{"formula": "Ra3NF3", "sg": "P21/m", "case": "interstitial N", "xc": "ML-HSE06", "remark": "further charges may be stable", "(0/-) level relative to the valence band maximum [eV]": 1.55}
{"formula": "cubic BaF2", "sg": "#225", "case": "substitutional rubidium on the barium site (RbBa)", "xc": "ML-r2SCAN with HSE06 band edges", "remark": "further charges may be stable", "(0/-) level relative to the valence band maximum [eV]": 2.46}
{"formula": "monoclinic Sr3B2S6", "sg": "#15", "case": "substitutional manganese on the strontium site (MnSr)", "xc": "ML-r2SCAN with HSE06 band edges", "remark": "further charges may be stable", "(0/-) level relative to the valence band maximum [eV]": 2.62}
{"formula": "tetragonal Li2ZnGeS4", "sg": "#121", "case": "lithium vacancy (VLi)", "xc": "ML-r2SCAN with HSE06 band edges", "remark": "further charges may be stable", "(0/-) level relative to the valence band maximum [eV]": 0.86}